Learned estimates of DFT results for possibly hypothetical materials.

AuRb2CsO2 [Pnma]
functional: ML-r²SCAN
K0: 25.4 GPa

P-4m2 InGaAs2(100) [zincblende (110)] on R-3m RbLuS2(10-14)
functional: ML-r2SCAN+rVV10 with HSE06 band edges
band offset VBM(InGaAs2) − VBM(RbLuS2): 1.36 eV